Estimates, from a fitted model

Correction: the ML-estimated volume per atom of Cu8Ge5C4Se16Te8 is 24.8 Å³.
Correction: the ML-estimated volume per atom of rhombohedral Ni2.7Sn2S2Co0.3 (R-3m, #166) is 15.23 Å³.